compound & method & remark & work of separation W_sep without relaxation [J m⁻²] \\
\hline
crystalline IrPt on amorphous HfSiO4 with 2 O/nm² between them & ML-r²SCAN & a learned potential made the glass & 0.96 \\
Ni3Cu on amorphous ZrO2 & ML-r²SCAN & a learned potential made the glass & 1.77 \\
crystalline MoC/a-Al2O3 stack, interfacial oxygen 4.5 nm⁻² & ML-r²SCAN & a learned potential made the glass & 2.19 \\
VY/a-Al2O3 stack & ML-r²SCAN & a learned potential made the glass & 3.59 \\
crystalline TaYC2/a-ZrO2 stack & ML-r²SCAN & a learned potential made the glass & 2.39 \\
Re3Ca/a-HfO2 stack & ML-r²SCAN & a learned potential made the glass & 2.71 \\
Cu3Al/a-ZrO2 stack & ML-r²SCAN & a learned potential made the glass & 1.54 \\
Ta3Cu/a-SiO2 stack & ML-r²SCAN & a learned potential made the glass & 1.71 \\
AlPb/a-Al2O3 stack, interfacial oxygen 7 nm⁻² & ML-r²SCAN & a learned potential made the glass & 2.83 \\
largely disordered Ni3Hf on amorphous Al2O3 with 7 O/nm² between them & ML-r²SCAN & a learned potential made the glass & 3.13 \\
CoPt/a-ZrO2 stack, interfacial oxygen 2 nm⁻² & ML-r²SCAN & a learned potential made the glass & 2.24 \\
crystalline Ir3Ag/a-Al2O3 stack & ML-r²SCAN & a learned potential made the glass & 1.16 \\
Os3La/a-Al2O3 stack & ML-r²SCAN & a learned potential made the glass & 2.03 \\
crystalline Tc3Pt/a-ZrO2 stack & ML-r²SCAN & a learned potential made the glass & 2.30 \\
crystalline MoTaN2/a-HfO2 stack & ML-r²SCAN & a learned potential made the glass & 1.69 \\
Pt3Bi on amorphous HfO2 & ML-r²SCAN & a learned potential made the glass & 0.58 \\
VSi3 on amorphous HfSiO4 & ML-r²SCAN & a learned potential made the glass & 0.85 \\
ZrAl/a-Al2O3 stack & ML-r²SCAN & a learned potential made the glass & 2.15 \\
largely disordered HfPb/a-HfO2 stack, interfacial oxygen 4.5 nm⁻² & ML-r²SCAN & a learned potential made the glass & 3.59 \\
CoZr on amorphous ZrO2 with 4.5 O/nm² between them & ML-r²SCAN & a learned potential made the glass & 3.83 \\
crystalline GaCo/a-HfO2 stack & ML-r²SCAN & a learned potential made the glass & 1.02 \\
crystalline Ti3Pt/a-Al2O3 stack & ML-r²SCAN & a learned potential made the glass & 3.86 \\
CdRu/a-HfO2 stack & ML-r²SCAN & a learned potential made the glass & 0.62 \\
Pb3Zr/a-HfSiO4 stack, interfacial oxygen 4.5 nm⁻² & ML-r²SCAN & a learned potential made the glass & 1.78 \\